Estimates from a network trained on simulations for possibly hypothetical materials (not first-principles results)

Na2Mn3S5 (Aea2) was studied in ML-r²SCAN+rVV10, where its direction-averaged coefficient of linear thermal expansion (CLTE) at 300 K equals 18.2 ppm/°C.
Within ML-r²SCAN, quasi-harmonic to first order, the nickel hafnium oxide NiHf11O24 (P-1) is found to have a r²SCAN orientation-averaged coefficient of linear thermal expansion at 300 K of 6.3 ppm/°C.
Within ML-r²SCAN, quasi-harmonic to first order, Mn2SnO6 (P42/mnm) is found to have a r²SCAN orientation-averaged coefficient of linear thermal expansion at 300 K of 4.6 ppm/°C.
Zr2BeGeTe (P-6m2) was studied in ML-r²SCAN+rVV10, quasi-harmonic to first order, where its r²SCAN orientation-averaged coefficient of linear thermal expansion at 300 K equals 8.5 ppm/°C.
Within ML-r²SCAN, quasi-harmonic to first order, Mg2PtCu3 (R-3m) is found to have a r²SCAN orientation-averaged coefficient of linear thermal expansion at 300 K of 13.4 ppm/°C.
Within ML-r²SCAN+rVV10, quasi-harmonic to first order, SnOFH (C2/m) is found to have a r²SCAN orientation-averaged coefficient of linear thermal expansion at 300 K of 21.1 ppm/°C.
Within ML-r²SCAN, quasi-harmonic to first order, MnLu2S4 (Fd-3m) is found to have a r²SCAN orientation-averaged coefficient of linear thermal expansion at 300 K of 7.1 ppm/°C.
Within ML-r²SCAN+rVV10, Fe5Ga2Sb2 (P42/m) is found to have a direction-averaged coefficient of linear thermal expansion (CLTE) at 300 K of 14.3 ppm/°C.